Crystal; Symmetry; Theory; Shear modulus [GPa]
triclinic Li2C2N8·2H2O; P-1; ML-r2SCAN+rVV10; 13.0
AlCu5AsPt; R3m; ML-r2SCAN; 39.5
orthorhombic AgNbO4Pd; Pmna; ML-r2SCAN; 26.4
rhombohedral Cu2Mo2Nd4O20P3; R-3; ML-r2SCAN+U; 49
TiHf2Ir; Ama2; ML-r2SCAN; 51
tetragonal GeNi6Sb; P4/mmm; ML-r2SCAN; 86
rhombohedral CoNi3Te8; R-3; ML-r2SCAN+rVV10; 41.9
Ta6NbCo6; R-3m; ML-r2SCAN; 100
monoclinic As4Ca3Cd2; C2/m; ML-r2SCAN+rVV10; 30.0
HfTaTiS2O12; Cm; ML-r2SCAN+rVV10; 39.8
Sc6Ni5Rh; Cmmm; ML-r2SCAN; 48.0
tetragonal NbNi31; I4/mmm; ML-r2SCAN; 98